# Values estimated by a neural network for possibly hypothetical materials (not calculations)

amorphous Ge0.7Zr0.3O2 on Si3Ge
functional: ML-r2SCAN with hybrid band edges
remark: a learned potential made the glass; this method failed a lab check
conduction-band edge of Ge0.7Zr0.3O2 above that of Si3Ge: 1.15 eV

Nb0.8Hf0.2O2.4/1L-MoS2 stack
functional: ML-r2SCAN with hybrid band edges
remark: a learned potential made the glass; this method failed a lab check
conduction-band edge of Nb0.8Hf0.2O2.4 above that of MoS2: 0.58 eV

Zn0.6Ca0.4O/4H-SiC stack
functional: ML-r2SCAN with hybrid band edges
remark: a learned potential made the glass; this method failed a lab check
conduction-band edge of Zn0.6Ca0.4O1 above that of 4H-SiC: -1.40 eV

amorphous Hf0.8Mg0.2O1.1N0.47 on GaAs
functional: ML-r2SCAN with hybrid band edges
remark: a learned potential made the glass; this method failed a lab check
conduction-band edge of Hf0.8Mg0.2O1.1N0.47 above that of GaAs: 1.52 eV

Y0.9Al0.1O1.29N0.14/GaN stack
functional: ML-r2SCAN with hybrid band edges
remark: a learned potential made the glass; this method failed a lab check
conduction-band edge of Y0.9Al0.1O1.29N0.14 above that of GaN: 1.38 eV

amorphous Ti0.6Hf0.4O2 on monolayer MoSe2
functional: ML-r2SCAN with hybrid band edges
remark: a learned potential made the glass; this method failed a lab check
conduction-band edge of Ti0.6Hf0.4O2 above that of MoSe2: 0.53 eV

amorphous Sc0.9B0.1O1.5 on Si
functional: ML-r2SCAN with hybrid band edges
remark: a learned potential made the glass; this method failed a lab check
conduction-band edge of Sc0.9B0.1O1.5 above that of Si: 1.66 eV

Ca0.7Al0.3O1.15/InGaAs2 stack
functional: ML-r2SCAN with hybrid band edges
remark: a learned potential made the glass; this method failed a lab check
conduction-band edge of Ca0.7Al0.3O1.15 above that of InGaAs2: 2.60 eV

Zr0.9Lu0.1O1.67N0.19/GaN stack
functional: ML-r2SCAN with hybrid band edges
remark: a learned potential made the glass; this method failed a lab check
conduction-band edge of Zr0.9Lu0.1O1.67N0.19 above that of GaN: 1.08 eV

amorphous La0.5Ti0.5O1.5N0.17 on SiGe
functional: ML-r2SCAN with hybrid band edges
remark: a learned potential made the glass; this method failed a lab check
conduction-band edge of La0.5Ti0.5O1.5N0.17 above that of SiGe: 1.44 eV

Lu0.7Sc0.3O1.5/InGaAs2 stack
functional: ML-r2SCAN with hybrid band edges
remark: a learned potential made the glass; this method failed a lab check
conduction-band edge of Lu0.7Sc0.3O1.5 above that of InGaAs2: 2.74 eV

Mg0.6Ti0.4O1.4/Ge stack
functional: ML-r2SCAN with hybrid band edges
remark: a learned potential made the glass; this method failed a lab check
conduction-band edge of Mg0.6Ti0.4O1.4 above that of Ge: 2.06 eV

Nb0.9Sc0.1O2.4/GaSb stack
functional: ML-r2SCAN with hybrid band edges
remark: a learned potential made the glass; this method failed a lab check
conduction-band edge of Nb0.9Sc0.1O2.4 above that of GaSb: 0.79 eV

Ta0.5Si0.5O1.22Ge0.52/GaAs stack
functional: ML-r2SCAN with hybrid band edges
remark: a learned potential made the glass; this method failed a lab check
conduction-band edge of Ta0.5Si0.5O1.22Ge0.52 above that of GaAs: 1.53 eV

amorphous Zr0.6Ca0.4O1.6 on GaN
functional: ML-r2SCAN with hybrid band edges
remark: a learned potential made the glass; this method failed a lab check
conduction-band edge of Zr0.6Ca0.4O1.6 above that of GaN: 1.67 eV

amorphous Sr0.7Zr0.3O1.3 on 4H-SiC
functional: ML-r2SCAN with hybrid band edges
remark: a learned potential made the glass; this method failed a lab check
conduction-band edge of Sr0.7Zr0.3O1.3 above that of 4H-SiC: -0.22 eV